Estimates for ideal, clean interfaces

{"compound": "C2/c NdNbO4 (010)/P-3m1 CaZn2P2 (0001) stack", "method": "ML-r2SCAN+rVV10", "separation work [J/m²]": 0.73}